A fitted model's guesses for materials that may not exist.

Q: What does ML-DFT (r2SCAN) give for Zn2GaAsO6 (space group R3)?
A: The Poisson's ratio is 0.317.

Task: estimate the ML-DFT (r2SCAN) result for Er2O4SeSi (space group I-42m).
Answer: c_V(298 K) 0.298 J g⁻¹ K⁻¹

Q: What does ML-DFT (r2SCAN) give for Si3SnSr2Zn4 (space group P-4m2)?
A: The cohesive energy including spin-orbit coupling is 2.95 eV per atom.

Q: What does ML-DFT (r2SCAN) give for Na14Cd2O9 (space group P-3)?
A: The Frohlich constant for electrons is 1.90.

Task: estimate the ML-hybrid DFT (HSE06) result for the (101) surface of ZrRu2O7 (space group Pnna) (from the bulk band edges).
Answer: conduction band minimum below the vacuum level 5.60 eV

Q: What does ML-DFT (r2SCAN) give for EuCa2H6 (space group P4/mmm)?
A: The reflectance at the dip is 7.9 %.

Task: estimate the ML-DFT (r2SCAN) result for B24Mg3Sc (space group Cmmm).
Answer: figure of merit ρλ along the optimal transport axis 35.2 ×10⁻¹⁶ Ω m²

Task: estimate the ML-DFT (r2SCAN) result for Si3Ta2 (space group R-3m).
Answer: D_calc 9.6 g/cc

Task: estimate the ML-r2SCAN+rVV10 result for InPSZn (space group C2/c).
Answer: frequency of the highest longitudinal optical (LO) mode at the Γ point 373 cm^-1

Task: estimate the ML-DFT (r2SCAN) result for SrPtAs2O5 (space group Cm) (at 300 K).
Answer: thermal diffusivity of the lattice 0.99 mm²/s

Q: What does ML-DFT (r2SCAN) give for Cl3Na2O4SSc (space group P-1)?
A: The bandgap (r2SCAN, SOC not included) is 4.95 eV.

Q: What does ML-DFT (r2SCAN) give for BFeO2TiZr (space group P-6m2)?
A: The imaginary part of the interband dielectric function at 2 eV is 15.8.